Estimates from a network trained on simulations for real and hypothetical materials (not simulated directly).

amorphous Si20As7Te32Se41 | ML-HSE06 hybrid DFT (remark: a learned potential made the glass) | estimated band gap excluding tail states 2.01 eV
amorphous Si47Sr31Ta22 oxynitride with 17% N | ML-HSE06 hybrid DFT (remark: a learned potential made the glass) | estimated band gap Eg including band-tail states 4.14 eV
amorphous Sb19Si14Ga55Se12 | ML-HSE06 hybrid DFT (remark: a learned potential made the glass) | estimated band gap excluding tail states 1.68 eV
amorphous Si₂₉.₅Sc₅.₈La₃.₅O₃₈N₂₃.₃ | ML-r2SCAN meta-GGA (remark: a learned potential made the glass) | estimated band gap Eg including band-tail states 3.17 eV
amorphous As80Al20 oxynitride with 14% N | ML-r2SCAN meta-GGA (remark: a learned potential made the glass) | estimated band gap Eg including band-tail states 2.88 eV
amorphous Ge69Cr31 oxide | ML-r2SCAN meta-GGA (remark: a learned potential made the glass) | estimated band gap Eg including band-tail states 2.85 eV
amorphous Mg₂₄Si₁₇.₄O₅₈.₇ | ML-HSE06 hybrid DFT (remark: a learned potential made the glass) | estimated band gap Eg including band-tail states 5.28 eV
amorphous gallium-magnesium-silicon-antimony-tellurium (32 at.% Ga, 26 at.% Mg, 16 at.% Si, 9 at.% Sb and 17 at.% Te) | ML-HSE06 hybrid DFT (remark: a learned potential made the glass) | estimated band gap excluding tail states 1.96 eV
amorphous Sr67Sb33 oxide | ML-HSE06 hybrid DFT (remark: a learned potential made the glass) | estimated band gap Eg including band-tail states 4.02 eV
amorphous Si₂₄Al₆.₂Ti₃.₅Mg₁O₆₅.₃ | ML-r2SCAN meta-GGA (remark: a learned potential made the glass) | estimated band gap Eg including band-tail states 3.27 eV
amorphous La47Si27Al26 oxide | ML-r2SCAN meta-GGA (remark: a learned potential made the glass) | estimated band gap Eg including band-tail states 4.37 eV
amorphous gallium-germanium-silicon-tellurium (2 at.% Ga, 21 at.% Ge, 11 at.% Si and 66 at.% Te) | ML-HSE06 hybrid DFT (remark: a learned potential made the glass) | estimated band gap excluding tail states 1.36 eV
amorphous gallium-arsenic-sulfur (8 at.% Ga, 43 at.% As and 49 at.% S) | ML-HSE06 hybrid DFT (remark: a learned potential made the glass) | estimated band gap excluding tail states 2.21 eV
amorphous germanium-arsenic-tellurium-sulfur (9 at.% Ge, 47 at.% As, 22 at.% Te and 22 at.% S) | ML-r2SCAN+D3 (remark: a learned potential made the glass) | estimated band gap excluding tail states 1.34 eV
amorphous Si72Ti28 oxide | ML-HSE06 hybrid DFT (remark: a learned potential made the glass) | estimated band gap Eg including band-tail states 4.89 eV
amorphous aluminum-scandium-germanium-selenium (24 at.% Al, 16 at.% Sc, 12 at.% Ge and 48 at.% Se) | ML-HSE06 hybrid DFT (remark: a learned potential made the glass) | estimated band gap excluding tail states 2.64 eV
amorphous Si₁₅.₄Al₁₅Sr₈.₁O₆₁.₅ | ML-HSE06 hybrid DFT (remark: a learned potential made the glass) | estimated band gap Eg including band-tail states 5.42 eV
amorphous Al₂₄.₉Si₁₃.₉Sc₂O₄₁.₅N₁₇.₈ | ML-r2SCAN meta-GGA (remark: a learned potential made the glass) | estimated band gap Eg including band-tail states 3.26 eV
amorphous Si76Mg13Y11 oxide | ML-r2SCAN meta-GGA (remark: a learned potential made the glass) | estimated band gap Eg including band-tail states 4.67 eV
amorphous germanium-silicon-sulfur (23 at.% Ge, 11 at.% Si and 66 at.% S) | ML-HSE06 hybrid DFT (remark: a learned potential made the glass) | estimated band gap excluding tail states 3.11 eV
amorphous Sb64Se36 | ML-r2SCAN+D3 (remark: a learned potential made the glass) | estimated band gap excluding tail states 1.05 eV
amorphous gallium-germanium-selenium (5 at.% Ga, 17 at.% Ge and 78 at.% Se) | ML-r2SCAN+D3 (remark: a learned potential made the glass) | estimated band gap excluding tail states 1.65 eV
amorphous Si48Sc40Y8Al4 oxide | ML-r2SCAN meta-GGA (remark: a learned potential made the glass) | estimated band gap Eg including band-tail states 4.36 eV
amorphous Ga13As13Te66S8 | ML-r2SCAN+D3 (remark: a learned potential made the glass) | estimated band gap excluding tail states 0.98 eV